- Ni3Cr3Sn2 (R32): ML-r2SCAN cohesive energy with spin-orbit coupling 3.80 eV/atom
- cubic I6ReSn (Fm-3m, No. 225): ML-r2SCAN cohesive energy with spin-orbit coupling 2.27 eV/atom
- Ba2Mg4AsSi3 (P-4m2): ML-r2SCAN cohesive energy with spin-orbit coupling 3.24 eV/atom
- hexagonal N2SbSnTi4 (P-6m2, No. 187): ML-r2SCAN cohesive energy with spin-orbit coupling 5.35 eV/atom
- triclinic Br4ClPd (P-1, No. 2): ML-r2SCAN+rVV10 cohesive energy with spin-orbit coupling 2.18 eV/atom
- tetragonal AsPbTa (P4/nmm, No. 129): ML-r2SCAN cohesive energy with spin-orbit coupling 4.27 eV/atom
- monoclinic Au2Cu2MgZn3 (Cm, No. 8): ML-r2SCAN cohesive energy with spin-orbit coupling 2.83 eV/atom
- Ta4TiN2 (C2/m): ML-r2SCAN cohesive energy with spin-orbit coupling 7.25 eV/atom
- Y2Ti11Cr6Ru10Au24 (Immm): ML-r2SCAN cohesive energy with spin-orbit coupling 4.66 eV/atom
- Pr2FeSi2 (C2/m): ML-r2SCAN cohesive energy with spin-orbit coupling 4.92 eV/atom
- tetragonal F4SnSr (P4/nmm, No. 129): ML-r2SCAN+rVV10 cohesive energy with spin-orbit coupling 4.86 eV/atom
- WZrNiP3 (C2/m): ML-r2SCAN cohesive energy with spin-orbit coupling 5.44 eV/atom